# Properties predicted by machine learning for real and hypothetical materials

Task: estimate the ML-DD-RSH-CAM result for a Se-on-W antisite in WTeSe (Cm, #8) (remark: further charges may be stable).
Answer: transition level above valence band (+1/0) 0.2 eV

Task: estimate the ML-HSE06 result for a vacancy on the N sublattice in Mg2PN3 (Cmc2_1, #36) (remark: further charges may be stable).
Answer: transition level above valence band (+1/0) 3.4 eV

Q: What does ML-r2SCAN with HSE06 band edges give for a vacancy on the As sublattice in Ca2BiO2(AsO4) (Cmc2_1, #36) (remark: further charges may be stable)?
A: The transition level above valence band (+1/0) is 1.2 eV.

Q: What does ML-r2SCAN with HSE06 band edges give for a native O interstitial in SiMoO5 (P-1, #2) (remark: further charges may be stable)?
A: The transition level above valence band (+1/0) is 1.7 eV.

Q: What does ML-r2SCAN+rVV10 with HSE06 band edges give for Li substituting for In in Ba3InSe4Br (I4/mcm, #140) (remark: further charges may be stable)?
A: The transition level above valence band (+1/0) is 0.7 eV.

Q: What does ML-HSE06 give for N vacancy in Ba10CuB5N12 (P4/mmm) (remark: further charges may be stable)?
A: The transition level above valence band (+1/0) is 1.8 eV.

Q: What does ML-DD-RSH-CAM give for Cl on Se's site in InSiSe3 (P-31m) (remark: further charges may be stable)?
A: The transition level above valence band (+1/0) is 1.9 eV.

Q: What does ML-HSE06 give for Co substituting for Si in Y2Si2O7 (C2/m, #12) (remark: further charges may be stable)?
A: The transition level above valence band (+1/0) is 0.7 eV.